Neural-network predictions

According to ML-r2SCAN, Cu2Ti3O10 (space group P21/c) has a J_s of 0.01 T. According to ML-r2SCAN, Gd3Te4 (space group I-43d) has a largest sphere-integrated spin magnetic moment of 7.1 μB. At the ML-r2SCAN and r2SCAN+rVV10 level, Ca5Se4O (space group Immm) shows an optical birefringence of 0.01. According to ML-r2SCAN+U and HSE06, copper titanate (CuTiO3) (space group Cc) has a clamped-ion polarisability of 7 Å³ per formula unit. At the ML-r2SCAN level, YCo2Au3 (space group Pmma) shows a modulus of the electron spin polarization P(E_F) of 1 %. At the ML-r2SCAN level, Sr3La5Zn6Ag4Pt4 (space group I-4) shows a stiffness coefficient c11 of 85 GPa. According to ML-r2SCAN, Y3RhSn3 (space group C2/m) has an absorption cross section per unit volume of a small sphere in water from 700 to 1350 nm of 7.4 μm²/μm³. According to ML-r2SCAN+rVV10, Au3Sb2Se (space group P-3m1) has a spin-orbit-corrected formation energy per atom of 0.0 eV/atom. According to ML-r2SCAN+U and HSE06, Na2MgMnF6 (space group R3) has a clamped-ion polarisability of 7 Å³ per formula unit. At the ML-r2SCAN level, Ba2ThPtO6 (space group Fm-3m) shows a binding energy of the electron polaron of 140 meV. According to ML-r2SCAN, NiNb42Si13As2 (space group I4mm) has a magnetic energy difference ΔE = E_other − E_FM (lowest-energy other order) of -1 meV per magnetic atom. At the ML-r2SCAN+rVV10 level, zirconium nitride chloride (ZrNCl) (space group R-3m) shows a vibrational contribution to the free energy at 298 K of 30 meV atom⁻¹. At the ML-r2SCAN level, La2HfPt2 (space group Immm) shows a stiffness coefficient c66 of 32 GPa. According to ML-r2SCAN, BeV4InSe9 (space group Fmm2) has a transverse sound velocity of 2.5 km/s. At the ML-r2SCAN+U shifted to the HSE06 gap level, ScTa3(PO4)6 (space group R3) shows an index of refraction at 589 nm for light polarized perpendicular to the c-axis of 1.7. At the ML-r2SCAN+rVV10 level, Sn(CsH2)2F2 (space group C2/m) shows an average phonon frequency of 518 cm⁻¹. At the ML-r2SCAN level, CaLaSnGe (space group F-43m) shows an imaginary part of the dielectric constant due to interband transitions at 5 eV of 7.2. According to ML-r2SCAN, MnRhSi2 (space group Cm) has a density of states at the Fermi level of 0.22 per eV per atom. At the ML-r2SCAN+rVV10 level, CuC2NH2Br (space group P-1) shows a predicted band gap in the presence of spin-orbit coupling of 1.0 eV. At the ML-r2SCAN+U and HSE06 level, FeCr2TeS3 (space group Cm) shows a highest piezoelectric harvester figure of merit of 0.7 GPa. At the ML-r2SCAN+rVV10 and r2SCAN level, Cs3In2As3 (space group P21/m) shows a mean longitudinal optical phonon energy of 15 meV. According to ML-r2SCAN, YTiN2 (space group Cc) has a speed of sound (longitudinal) of 8.1 km/s. According to ML-r2SCAN with HSE06 band edges, the point defect F_O in europium oxyfluoride (EuOF) (space group P21/c) (optimal growth conditions for forming the defect) (remark: further charges may be stable) has a charge-state -1 formation energy (E_F at the VB maximum) of 4.2 eV. According to ML-r2SCAN, TlH2PO3 (space group Pna21) has a largest piezoelectric shear constant d of 13 pC/N.